Predictions of a model fitted to DFT for materials that may not exist (not calculations).

Crystal, Space group, Method, Result
InSb0.1875P0.8125/In0.3125Al0.125Ga0.5625Sb heterostructure grown on InP(001), -, ML-HSE06+SOC, predicted first layer's gap 0.80 eV
NaLa3SiS7, #173, ML-r²SCAN shifted to the HSE06 gap, refractive index at 589 nm (across c) 2.57
YCu4Al3, #166, ML-DFT (r2SCAN), interband ε2 (1 eV) 29.3
perovskite GdGaO3, -, ML-r²SCAN+U, hole mass (along c) 4.0 m_e